amorphous HfSiO4 covered by AgNb, with 4.5 O/nm² at the interface by ML-DFT-r2SCAN (remark: a learned potential made the glass; this method failed a lab check) -> Φm,eff 4.72 eV